Machine-learning estimates, not calculations

Within ML-HSE06, Pd on Si's site next to Sn on Si's site in silicon (remark: shallow levels aren't counted) is found to have a transition level above valence band (+1/0) of 0.36 eV.
Within ML-estimated HSE06, a Sb_Al substitution paired with an extra, interstitial H atom in α-Al2O3 in R-3c (remark: shallow levels aren't counted) is found to have a +1/-1 level, VBM-referenced of 5.42 eV.